Properties predicted by machine learning

With ML-r2SCAN meta-GGA, we obtain for a neutral missing nitrogen atom in In5 N6 Th1 (space group C2/m) (N-rich conditions) a formation enthalpy of 0.52 eV.